Formula; Space group; System; Method; Remark; Result
Rb₂LiBiF₆; No. 225; -; ML-r2SCAN shifted to the HSE06 gap; -; α_dir(589 nm) 0.0 per μm
La₁₂Ge₄Pd₁₂Rh; No. 6; -; ML-DFT-r2SCAN; -; bulk modulus −V(∂P/∂V) 77 GPa
C₂H₆AgO₂PS₂; No. 2; -; ML-r2SCAN+rVV10 shifted to the HSE06 gap; -; zero-frequency electronic birefringence Δn(0) 0.142
Fr₇CsNa₂Cl₁₀; No. 5; -; ML-r2SCAN with spin–orbit coupling; -; valence-band spin splitting 0.37 meV
MgF₂S; No. 12; -; ML-r2SCAN+rVV10; -; estimated band gap with SOC 1.91 eV
YCo₂O₆; No. 8; -; ML-r2SCAN+U and HSE06; -; single-crystal elastic constant C66 69.4 GPa
ordered Mg₀.₇₅Hg₀.₂₅S; No. 215; Mg-site vacancy, in the growth environment that most promotes this defect; ML-r2SCAN+rVV10 with HSE06 band edges; further charges may be stable; energy of formation for net charge +1 with the electron chemical potential at the VBM 1.60 eV
La₅AcN₆; No. 12; -; ML-DFT-r2SCAN; -; estimated band gap with SOC 0.17 eV
Mg₆Zn₅Sn; No. 147; -; ML-DFT-r2SCAN; -; interband ε2 at 1.25 eV 46.9
NaMg₂F₅; No. 63; -; ML-DFT-r2SCAN; -; single-crystal elastic constant C13 49 GPa
Pt3(CO3)2; P-1; at 300 K; ML-r2SCAN+rVV10; -; median phonon lifetime (heat-carrying modes) 22.3 ps
V10Cr6FeRu5; P-3m1; -; ML-DFT-r2SCAN; -; single-crystal elastic constant C11 336 GPa
CuAgO; No. 216; -; ML-DFT-r2SCAN; -; volume-normalised absorption cross-section of a small spherical particle in water over 400–700 nm 10.9 μm²/μm³
CaAg₂P₂Pb₃F₁₃; No. 1; -; ML-r2SCAN with spin–orbit coupling; -; r2SCAN band gap with spin-orbit coupling 0.93 eV
(001) Bi₂MoO₆ surface; No. 13; from the bulk band edges; ML-DFT-r2SCAN; -; electron affinity (EA) 4.77 eV
CuC₄N₁₀H₁₀I₂; No. 2; -; ML-r2SCAN+rVV10 shifted to the HSE06 gap; -; zero-frequency electronic birefringence Δn(0) 0.243